Machine-learning estimates, not calculations

ML-DFT-HSE06 run on zinc-blende ZnS (F-43m), Lu on Zn's site next to Y on Zn's site (remark: shallow levels aren't counted) finished: (+2/0) CTL above the VBM = 2.71 eV